Estimates for ideal, clean interfaces

| Formula | Functional | Remark | Result |
|---|---|---|---|
| antiperovskite Ti3InN(100) deposited on rhombohedral Sr2NI(0001) | surrogate r²SCAN+rVV10 | this method failed a lab check: work of separation | work of interfacial separation 0.31 J/m² |
| chalcopyrite-type CuPN2(110) deposited on rhombohedral LaCuO2(01-12) | surrogate r²SCAN+rVV10 | - | work of interfacial separation 1.52 J/m² |
| rhombohedral RbLaS2(0001) deposited on trigonal SrGeTeO6(11-22) | surrogate r²SCAN+rVV10 | - | work of interfacial separation 0.34 J/m² |
| cubic NiMnSb(100) deposited on orthorhombic CaCl2(100) | surrogate r²SCAN+rVV10 | this method failed a lab check: work of separation | work of interfacial separation 0.73 J/m² |
| P-3m1 La2O2Se(01-11) on P21/c HfO2(10-1) | surrogate r²SCAN+rVV10 | - | work of interfacial separation 1.43 J/m² |
| monoclinic Ni3Sn4(100) deposited on orthorhombic Na3AgO2(110) | surrogate r²SCAN+rVV10 | this method failed a lab check: work of separation | work of interfacial separation 1.21 J/m² |
| tetragonal Ta4N5(100) deposited on hexagonal SrPd5(10-10) | surrogate r²SCAN+rVV10 | - | work of interfacial separation 2.95 J/m² |
| trigonal Ta2C(01-11) deposited on tetragonal CsAgO(110) | surrogate r²SCAN+rVV10 | this method failed a lab check: work of separation | work of interfacial separation 1.1 J/m² |
| Pmmn CuTe(001) on Pm-3m ScRh3(100) | surrogate r²SCAN+rVV10 | - | work of interfacial separation 2.22 J/m² |
| Ce(001)/AlF3(01−12) interface | surrogate r²SCAN+rVV10 | this method failed a lab check: a work of adhesion's change between two substrates | work of separation (WoS) 1 J/m² |
| C15 YRh2(110) deposited on MAX-phase Ti2AlN(0001) | surrogate r²SCAN+rVV10 | - | work of interfacial separation 4.7 J/m² |
| tetragonal NbP(001) deposited on tetragonal HfH2(101) | surrogate r²SCAN+rVV10 | - | work of interfacial separation 3.09 J/m² |
| orthorhombic Ta3N5(001) deposited on rhombohedral NaHoS2(0001) | surrogate r²SCAN+rVV10 | - | work of interfacial separation 1.1 J/m² |
| tetragonal NbP(001) deposited on hexagonal NbSi2(0001) | surrogate r²SCAN+rVV10 | - | work of interfacial separation 4.69 J/m² |
| Pm-3n V3Ge(111) on I41md NbP(001) | surrogate r²SCAN+rVV10 | - | work of interfacial separation 4.82 J/m² |
| P-3m1 CaI2(0001) on Pmn21 Ag3AsS4(010) | surrogate r²SCAN+rVV10 | - | work of interfacial separation 0.21 J/m² |
| trigonal Ag2F(10-10) deposited on hexagonal NbN(10-12) | surrogate r²SCAN+rVV10 | - | work of interfacial separation 4.08 J/m² |
| R-3 CaPdF6(01-12) on Pm-3m KMgH3(110) | surrogate r²SCAN+rVV10 | - | work of interfacial separation 1.18 J/m² |
| L21 Co2FeAl(110) deposited on orthorhombic Hf3AlN(021) | surrogate r²SCAN+rVV10 | - | work of interfacial separation 4.15 J/m² |
| cubic Ir(111) deposited on body-centered tetragonal In(110) | surrogate r²SCAN+rVV10 | - | work of interfacial separation 3.22 J/m² |
| hexagonal Ho(0001) deposited on hexagonal NiSb(0001) | surrogate r²SCAN+rVV10 | - | work of interfacial separation 3.64 J/m² |
| cubic NaCl(100) deposited on orthorhombic SrSnO3(101) | surrogate r²SCAN+rVV10 | - | work of interfacial separation 1.12 J/m² |
| rhombohedral Ti5Al2C3(0001) deposited on rhombohedral LaAlO3(11-20) | surrogate r²SCAN+rVV10 | this method failed a lab check: work of separation | work of interfacial separation 2.52 J/m² |
| RuAl(110) on Al-ended Ta2AlC(0001) (211 MAX structure) | surrogate r²SCAN+rVV10 | this method has passed no lab check, and failed one on pairs that react | work of separation (WoS) 4.19 J/m² |
| Ni(001)/TiC(001) interface | surrogate r²SCAN+rVV10 | this method has passed no lab check, and failed one on pairs that react | work of separation (WoS) 3.56 J/m² |
| hexagonal Sc2O2S(0001) deposited on tetragonal ZrO2(101) | surrogate r²SCAN+rVV10 | - | work of interfacial separation 2.71 J/m² |
| P-3m1 Sc2C(01-11) on Im-3m W(100) | surrogate r²SCAN+rVV10 | - | work of interfacial separation 5.11 J/m² |
| Cmcm CrB(111) on Fm-3m K2Te(110) | surrogate r²SCAN+rVV10 | this method failed a lab check: work of separation | work of interfacial separation 0.81 J/m² |
| L10 MnPt(110) deposited on B2 HoRh(100) | surrogate r²SCAN+rVV10 | - | work of interfacial separation 3.9 J/m² |
| Fm-3m TaN(100) on P63/mmc Lu(0001) | surrogate r²SCAN+rVV10 | - | work of interfacial separation 3.13 J/m² |
| B2 TbMg(100) deposited on trigonal BaMg2As2(0001) | surrogate r²SCAN+rVV10 | this method failed a lab check: work of separation | work of interfacial separation 1.58 J/m² |
| orthorhombic Pd7Se4(010) deposited on hexagonal Ti(0001) | surrogate r²SCAN+rVV10 | - | work of interfacial separation 4.04 J/m² |